Machine-learning estimates, not calculations

When P21/m TaSe3(001) on Fm-3m LaH2(110) is calculated with ML-r2SCAN+rVV10, the work of separation per unit area is 1.69 J/m2.

We ran ML-r2SCAN+rVV10 on Fm-3m Th(111) on C2/m TaTe2(20-1) and found that its work of separation per unit area is 1.97 J/m2.

When the Au(100)/YCuS₂(100) interface is calculated with ML-r2SCAN+rVV10 (remark: this method failed a lab check: work of separation), the work of separation per unit area is 1.03 J/m2.

We ran ML-r2SCAN+rVV10 on the LuS(100)/YPt₃(100) interface and found that its work of separation per unit area is 3.53 J/m2.

We ran ML-r2SCAN+rVV10 on Al₃Sc(111) on AlF₃(101̄0) (remark: this method failed a lab check: a work of adhesion's change between two substrates) and found that its interface separation energy is 0.83 J/m2.

We ran ML-r2SCAN+rVV10 on P6/mmm LaCu2(0001) on F-43m BP(111)A (remark: this method failed a lab check: work of separation) and found that its work of separation per unit area is 2.3 J/m2.

We ran ML-r2SCAN+rVV10 on W(110) on MgWO₄(1̄11) (remark: this method failed a lab check: a work of adhesion's change between two substrates) and found that its interface separation energy is 1.86 J/m2.

We ran ML-r2SCAN+rVV10 on the WC(112̄0)/TeO₂(101) interface (remark: this method failed a lab check: work of separation) and found that its work of separation per unit area is 2.26 J/m2.

We ran ML-r2SCAN+rVV10 on Sb(0001) on BaO-terminated BaZrO₃(001) (remark: this method failed a lab check: a work of adhesion's change between two substrates) and found that its interface separation energy is 0.33 J/m2.

When the Cs₂SnCl₆(110)/Cu₂ZnGeS₄(110) interface is calculated with ML-r2SCAN+rVV10, the work of separation per unit area is 0.24 J/m2.

When the ThO₂(111)/Ca₃SiO(110) interface is calculated with ML-r2SCAN+rVV10, the work of separation per unit area is 0.73 J/m2.

When the AgBr(110)/ScAuSn(110) interface is calculated with ML-r2SCAN+rVV10, the work of separation per unit area is 1.34 J/m2.

We ran ML-r2SCAN+rVV10 on I4/mcm TiSb2(101) on Fd-3m HfMo2(111) and found that its work of separation per unit area is 3.62 J/m2.

When the HfPdSn(100)/PbClF(001) interface is calculated with ML-r2SCAN+rVV10, the work of separation per unit area is 0.78 J/m2.

When the cubic La(100)/Ca₂Sn(001) interface is calculated with ML-r2SCAN+rVV10 (remark: this method failed a lab check: work of separation), the work of separation per unit area is 1.25 J/m2.

When the NiSi₂(110)/Cu₂ZnGeS₄(110) interface is calculated with ML-r2SCAN+rVV10 (remark: this method failed a lab check: work of separation), the work of separation per unit area is 0.95 J/m2.

We ran ML-r2SCAN+rVV10 on the La₂O₂Te(102)/BaH₂(100) interface and found that its work of separation per unit area is 0.86 J/m2.

When the TaN(112̄0) [P6̄2m]/LaOS(201) interface is calculated with ML-r2SCAN+rVV10 (remark: this method failed a lab check: work of separation), the work of separation per unit area is 1.23 J/m2.

We ran ML-r2SCAN+rVV10 on the PtSe₂(0001)/BaH₂(100) interface (remark: this method failed a lab check: work of separation) and found that its work of separation per unit area is 0.53 J/m2.

When the Ca(110)/SrTa₂O₆(001) interface is calculated with ML-r2SCAN+rVV10 (remark: this method failed a lab check: work of separation), the work of separation per unit area is 1.47 J/m2.

When the Co₂FeSi(110)/RuO₂(100) interface is calculated with ML-r2SCAN+rVV10, the work of separation per unit area is 3.39 J/m2.

When the KF(100)/BiOF(001) interface is calculated with ML-r2SCAN+rVV10, the work of separation per unit area is 0.52 J/m2.

When the Nb₄AlC₃(0001)/cubic TaN(100) interface is calculated with ML-r2SCAN+rVV10, the work of separation per unit area is 3.54 J/m2.

When Re(0001) on Al-ended V2AlC(0001) (211 MAX structure) is calculated with ML-r2SCAN+rVV10 (remark: this method has passed no lab check, and failed one on pairs that react), the interface separation energy is 4.32 J/m2.